Estimated by a model fitted to DFT

Formula & Symmetry & System & Theory & Binding energy for all-neutral constituents [eV] \\
\hline
o-HfO2 & Pca21 & Li substituting for Hf as a nearest neighbour of the Zr-on-Hf substitution & ML-HSE06 & 0.08 \\